Surrogate-model predictions:

With ML-r2SCAN+rVV10, we obtain for amorphous Al<sub>0.58</sub>Sc<sub>0.35</sub>Bi<sub>0.07</sub>O<sub>1.5</sub> (remark: a learned potential made the glass) an energy of formation ΔE<sub>f</sub> of -3.30 eV/atom. Calculations on amorphous W<sub>0.56</sub>Ta<sub>0.44</sub>O<sub>2.78</sub> with ML-r2SCAN+rVV10 (remark: a learned potential made the glass) yield an energy of formation ΔE<sub>f</sub> of -2.54 eV/atom. Calculations on amorphous Ge<sub>0.35</sub>Te<sub>0.36</sub>S<sub>0.29</sub> with ML-r2SCAN+rVV10 (remark: a learned potential made the glass) yield an energy of formation ΔE<sub>f</sub> of -0.09 eV/atom. With ML-r2SCAN+rVV10, we obtain for amorphous Ge<sub>0.17</sub>Te<sub>0.36</sub>Se<sub>0.28</sub>S<sub>0.19</sub> (remark: a learned potential made the glass) an energy of formation ΔE<sub>f</sub> of -0.07 eV/atom. With ML-r2SCAN+rVV10, we obtain for amorphous Sn<sub>0.19</sub>Te<sub>0.62</sub>Se<sub>0.19</sub> (remark: a learned potential made the glass) an energy of formation ΔE<sub>f</sub> of -0.03 eV/atom. Calculations on amorphous Si<sub>0.66</sub>Ge<sub>0.19</sub>P<sub>0.15</sub>O<sub>2.075</sub> with ML-r2SCAN+rVV10 (remark: a learned potential made the glass) yield an energy of formation ΔE<sub>f</sub> of -2.61 eV/atom. Calculations on amorphous Nb<sub>0.95</sub>Zr<sub>0.05</sub>O<sub>2.48</sub> with ML-r2SCAN+rVV10 (remark: a learned potential made the glass) yield an energy of formation ΔE<sub>f</sub> of -2.87 eV/atom. With ML-r2SCAN+rVV10, we obtain for amorphous Al<sub>0.6</sub>Ta<sub>0.34</sub>Ti<sub>0.06</sub>O<sub>1.87</sub> (remark: a learned potential made the glass) an energy of formation ΔE<sub>f</sub> of -3.15 eV/atom. With ML-r2SCAN+rVV10, we obtain for amorphous Zr<sub>0.88</sub>Al<sub>0.06</sub>La<sub>0.06</sub>O<sub>1.94</sub> (remark: a learned potential made the glass) an energy of formation ΔE<sub>f</sub> of -3.66 eV/atom. Calculations on amorphous Nb–Si (90 at.% Nb and 10 at.% Si, density 2.230 g/cm³) with ML-r2SCAN+rVV10 (remark: a learned potential made the glass) yield an energy of formation ΔE<sub>f</sub> of 0.11 eV/atom. Calculations on amorphous Si59Fe41 oxide with ML-r2SCAN+rVV10 (remark: a learned potential made the glass) yield an energy of formation ΔE<sub>f</sub> of -2.68 eV/atom. With ML-r2SCAN+rVV10, we obtain for amorphous Ta76Cr24 oxide (remark: a learned potential made the glass) an energy of formation ΔE<sub>f</sub> of -2.87 eV/atom. With ML-r2SCAN+rVV10, we obtain for amorphous silicon magnesium oxynitride (Mg/(Si+Mg) = 0.15, N/(N+O) = 0.18) (remark: a learned potential made the glass) an energy of formation ΔE<sub>f</sub> of -2.56 eV/atom. Calculations on amorphous Mo41W53Al6 with ML-r²SCAN (remark: a learned potential made the glass) yield an energy of formation ΔE<sub>f</sub> of 0.35 eV/atom. Calculations on amorphous Si97Ca3 oxynitride with 17% N with ML-r2SCAN+rVV10 (remark: a learned potential made the glass) yield an energy of formation ΔE<sub>f</sub> of -2.58 eV/atom. With ML-r2SCAN+rVV10, we obtain for amorphous Ge<sub>0.52</sub>Nb<sub>0.33</sub>Sn<sub>0.15</sub>O<sub>2.165</sub> (remark: a learned potential made the glass) an energy of formation ΔE<sub>f</sub> of -2.10 eV/atom. With ML-r2SCAN+rVV10, we obtain for amorphous Ta21Se79 (remark: a learned potential made the glass) an energy of formation ΔE<sub>f</sub> of -0.52 eV/atom. With ML-r2SCAN+rVV10, we obtain for amorphous Al<sub>0.52</sub>Hf<sub>0.3</sub>Ti<sub>0.18</sub>O<sub>1.74</sub> (remark: a learned potential made the glass) an energy of formation ΔE<sub>f</sub> of -3.41 eV/atom. Calculations on amorphous Ge<sub>0.13</sub>Sb<sub>0.13</sub>Te<sub>0.6</sub>Se<sub>0.14</sub> with ML-r2SCAN+rVV10 (remark: a learned potential made the glass) yield an energy of formation ΔE<sub>f</sub> of 0.01 eV/atom. Calculations on amorphous Al<sub>0.34</sub>Zn<sub>0.33</sub>Ge<sub>0.33</sub>O<sub>1.5</sub> with ML-r2SCAN+rVV10 (remark: a learned potential made the glass) yield an energy of formation ΔE<sub>f</sub> of -2.20 eV/atom. Calculations on amorphous Zn57Hf35In8 oxide with ML-r2SCAN+rVV10 (remark: a learned potential made the glass) yield an energy of formation ΔE<sub>f</sub> of -2.49 eV/atom. With ML-r2SCAN+rVV10, we obtain for amorphous Ga<sub>0.52</sub>N<sub>0.27</sub>H<sub>0.21</sub> (density 2.211 g/cm³) (remark: a learned potential made the glass) an energy of formation ΔE<sub>f</sub> of -0.29 eV/atom. Calculations on amorphous Si<sub>0.38</sub>W<sub>0.29</sub>Na<sub>0.22</sub>Ba<sub>0.11</sub>O<sub>1.85</sub> with ML-r2SCAN+rVV10 (remark: a learned potential made the glass) yield an energy of formation ΔE<sub>f</sub> of -2.65 eV/atom. With ML-r2SCAN+rVV10, we obtain for amorphous Ga<sub>0.12</sub>Sb<sub>0.45</sub>Te<sub>0.15</sub>Se<sub>0.28</sub> (remark: a learned potential made the glass) an energy of formation ΔE<sub>f</sub> of -0.15 eV/atom.